Estimated by a model fitted to DFT

Formula; Space group; Case; Functional; Remark; Result
4H-SiC; -; Cl in place of one Si atom next to Mo on the C site; ML-estimated HSE06; -; association energy for Cl_Si(-2) + Mo_C(0) → Cl_Si–Mo_C(-2) 2.87 eV
c-Si; -; complex formed by interstitial vanadium and substitutional Pt; ML-DFT-HSE06; -; E_bind (EF at the CBM, energy released on pairing) 1.54 eV
α-Al2O3; -; nearest-neighbour configuration of one Cu atom in an interstitial position and C at a site normally held by Al; ML-predicted HSE06; -; neutral-state association energy 5.49 eV
h-BN; P63/mmc; first-neighbour pair formed by a single Sn atom replacing B and the Be_B substitutional defect; ML-HSE06; -; binding energy of the 0 complex 1.16 eV
SiGe, ordered as zinc blende (the real alloy is random); -; B_Si-Cd_Si complex; ML-estimated HSE06; shallow levels aren't counted; (0/-1) level measured from the valence band maximum 0.11 eV
monoclinic HfO2; -; substitutional Ni on the Hf sublattice beside Be in place of one Hf atom; surrogate HSE06; shallow levels aren't counted; -4/-5 level relative to the VBM 5.45 eV
CuAu-type InGaAs2; -; As on the In site paired with Zr replacing an In atom, an ordered alloy; ML-predicted HSE06; -; equilibrium binding energy at the conduction band's bottom 0.22 eV
rutile GeO2; -; complex of Al on the Ge sublattice and Zn occupying one Ge site at nearest-neighbour separation; ML-predicted HSE06; -; E_B (neutral) 0.74 eV
β-Ga2O3; C2/m; La_Ga substitutional defect directly beside Mg occupying one Ga site; ML-predicted HSE06; -; binding energy of the complex formed via La_Ga(+1) + Mg_Ga(0) → La_Ga–Mg_Ga(+1) 0.46 eV
Hf0.5Zr0.5O2 in hafnia's polar orthorhombic form, with Hf and Zr in alternate (001) planes; -; Sb_Hf substitutional defect in the first coordination shell of Cd occupying one Zr site; surrogate HSE06; -; binding energy (positive if they attract) (Cd_Zr(-2) + Sb_Hf(-1) → Cd_Zr–Sb_Hf(-3)) -0.01 eV
monoclinic ZrO2; -; F_O substitution beside substitutional barium on the zirconium sublattice; surrogate HSE06; -; binding energy (positive if they attract) (Ba_Zr(+1) + F_O(+1) → Ba_Zr–F_O(+2)) 0.42 eV
wurtzite GaN; P63mc; one Nb atom in place of a host Ga atom and an empty Ga lattice site on neighbouring sites; ML-estimated HSE06; -; reaction energy gain for Nb_Ga(+1) + v_Ga(-2) → Nb_Ga–v_Ga(-1) 3.14 eV